Estimates, from a fitted model

# ML-estimated band gap [eV]
CaAsS3, 2.56
ZnIn2O2.42Te1.58, 1.38
HfV1.6Si0.4O7, 3.05
KAl0.45Te1.55O6, 2.50
HoGaSrS4, 3.17
Hg3PS4Cl, 2.64
K2SrV4S12, 1.29
Bi0.26Sb1.74S3 (R-3m), 1.40
Cd0.2Ga0.8Sb0.9Te0.1, 0.66
Co2.1Cd0.9Se4O10Cl2, 3.50
TeAsI, 1.28
TlLaTe3, 0.60
rubidium bisulfide (P21/m), 4.45
K3.5Rb0.5CdP2, 1.44
AgInMg2Te4, 1.69
LaBiS2O0.4F0.6, 1.05
RbLiZnS2, 3.76
EuCu2SnTe0.05Se3.95 (Ama2), 1.54
KGeBr3, 2.93
Sr0.97Ba0.03CaGe2O6 (Pmc21), 4.74
Rb2TeBr3.14Cl2.86, 2.14
Sc0.04La0.96SiN2Cl, 4.26
SrKP3O9, 7.60
Cs2Mn3(Ga4O7)4, 3.75
ordered Cs0.5Li1.5Te, 3.14
In2SnPbSe6, 1.29
SrGa1.96Al0.04Te4 (I4/mcm), 1.05
O7Os2Eu2, 0.78
Lu0.995Nd0.005TaO4, 5.08
AgNd0.15In0.85Se2, 1.33
Na2Sb2Se9Sm2, 1.30
InAlS2, 2.04